Surrogate-model predictions

We ran ML-predicted r2SCAN+rVV10 on the ZnSiN2(010)/Ca3BN3(110) interface and found that its work of separation is 1.9 J/m2.
We ran ML-predicted r2SCAN+rVV10 on the LaZn5(10-10)/Ba2Nb5O9(001) interface and found that its work of separation is 1.95 J/m2.
When P63/mmc Ru(0001) on F-43m SiGe(110) is calculated with ML-predicted r2SCAN+rVV10 (remark: this method failed a lab check: work of separation), the work of separation is 3.97 J/m2.
We ran ML-predicted r2SCAN+rVV10 on the Ta2O5(111)–Bi(0001) interface (remark: this method failed a lab check: a work of adhesion's change between two substrates) and found that its work of separation is 0.32 J/m2.
When the MgB2(10-11)/KMgH3(110) interface is calculated with ML-predicted r2SCAN+rVV10 (remark: this method failed a lab check: work of separation), the work of separation is 1.42 J/m2.
We ran ML-predicted r2SCAN+rVV10 on Fm-3m Ca(100) on Fm-3m CaTe(100) (remark: this method failed a lab check: work of separation) and found that its work of separation is 0.55 J/m2.
When the KLaS2(10-11)/Ar(111) interface is calculated with ML-predicted r2SCAN+rVV10, the work of separation is 0.1 J/m2.
When the PtSe2(0001)/ScPtSb(100) interface is calculated with ML-predicted r2SCAN+rVV10 (remark: this method failed a lab check: work of separation), the work of separation is 0.83 J/m2.
When the Ni(100)/La2GeI2(0001) interface is calculated with ML-predicted r2SCAN+rVV10 (remark: this method failed a lab check: work of separation), the work of separation is 0.6 J/m2.
We ran ML-predicted r2SCAN+rVV10 on the hexagonal MoTe2(0001)/GdVO4(100) interface and found that its work of separation is 0.33 J/m2.
When the Ca3AsN(100)/CuRhO2(10-14) interface is calculated with ML-predicted r2SCAN+rVV10, the work of separation is 2.25 J/m2.
We ran ML-predicted r2SCAN+rVV10 on R-3 NiTiO3(0001) on P63/mmc Na3As(0001) and found that its work of separation is 2.01 J/m2.
We ran ML-predicted r2SCAN+rVV10 on Y(0001) on CaTiO3(001) (orthorhombic perovskite structure) (remark: this method failed a lab check: a work of adhesion's change between two substrates) and found that its work of separation is 2.24 J/m2.
We ran ML-predicted r2SCAN+rVV10 on the Ir(100)/Pt(110) interface and found that its work of separation is 5.16 J/m2.
When I41md TaP(001) on Cmcm ScSi(111) is calculated with ML-predicted r2SCAN+rVV10, the work of separation is 3.9 J/m2.
When F-43m ZnS(110) on R-3m Sr3P2O8(01-15) is calculated with ML-predicted r2SCAN+rVV10, the work of separation is 0.73 J/m2.